# Values estimated by a neural network for materials that may not exist

formula; space group; system; theory; surface energy per unit area [J/m²]
C7H16N6O3(011) slab; #2; -; ML-r2SCAN+rVV10; 0.18
C5Mn4Nb3(0001) slab; #164; -; ML-DFT-r2SCAN; 1.54
Cl3Ge5SbO14; P321; (10-10) surface; ML-DFT-r2SCAN; 0.55
Fe2PuSe20Ta5(010) slab; #6; -; ML-r2SCAN+rVV10; 0.30
Pd5Te4(001) slab; #87; -; ML-DFT-r2SCAN; 0.39
BiMgNa3(101) slab; #11; -; ML-r2SCAN+rVV10; 0.37
Ba2O6ScTi(001) slab; #12; -; ML-DFT-r2SCAN; 0.87
Au3Cr3GaSe11Tl3(110) slab; #63; -; ML-DFT-r2SCAN; 0.28
GaI4Li(100) slab; #14; -; ML-r2SCAN+rVV10; 0.12
Ir3Se8(3-1-21) slab; #148; -; ML-r2SCAN+rVV10; 0.99
CCeCr2Si2(101) slab; #123; -; ML-DFT-r2SCAN; 1.76
Au5In3Rb2(010) slab; #72; -; ML-DFT-r2SCAN; 0.46